* Na₂VO(SO₄)₂ in C2/c, monoclinic: ML-HSE06 predicted band gap 3.8 eV